Machine-learning estimates, not calculations

In(110) (I4/mmm) deposited on SrSi6N8(100) (Imm2) was studied in ML-estimated r2SCAN+rVV10 (remark: this method failed a lab check: work of separation), where its work of separation equals 1.54 J/m2. Within ML-estimated r2SCAN+rVV10, ZrH2(101) (I4/mmm) deposited on CdS(100) (F-43m) (remark: this method failed a lab check: work of separation) is found to have a work of separation of 1.73 J/m2. Within ML-estimated r2SCAN+rVV10, RuB2(100) (Pmmn) deposited on CaCl2(110) (Pnnm) (remark: this method failed a lab check: work of separation) is found to have a work of separation of 0.58 J/m2. Within ML-estimated r2SCAN+rVV10, Fe2B(001) (I4/mcm) deposited on TiSi(210) (Pnma) is found to have a work of separation of 4.19 J/m2. Pm-3m RuAl(100) on P6/mmm MgB2(10-10) was studied in ML-estimated r2SCAN+rVV10, where its work of separation equals 7.48 J/m2. Fm-3m ErSb(100) on Fm-3m KH(100) was studied in ML-estimated r2SCAN+rVV10 (remark: this method failed a lab check: work of separation), where its work of separation equals 0.48 J/m2. Within ML-estimated r2SCAN+rVV10, PrSF(001) (P4/nmm) deposited on ZnAl2Se4(100) (I-4) is found to have a work of separation of 0.32 J/m2. MoP(10-11) (P-6m2) deposited on SrMg2Sb2(0001) (P-3m1) was studied in ML-estimated r2SCAN+rVV10 (remark: this method failed a lab check: work of separation), where its work of separation equals 1.92 J/m2. Within ML-estimated r2SCAN+rVV10, Fm-3m LaS(100) on P-6m2 NbN(10-10) is found to have a work of separation of 2.2 J/m2. Within ML-estimated r2SCAN+rVV10, Ca3SiO(110) (Pnma) deposited on BaPdS2(010) (Cmcm) is found to have a work of separation of 1.51 J/m2. Within ML-estimated r2SCAN+rVV10, NaF(100) (Fm-3m) deposited on PbBr2(100) (Pnma) is found to have a work of separation of 0.15 J/m2. Within ML-estimated r2SCAN+rVV10, Nb3Au(110) (Pm-3n) deposited on BiOF(001) (P4/nmm) (remark: this method failed a lab check: work of separation) is found to have a work of separation of 2.01 J/m2.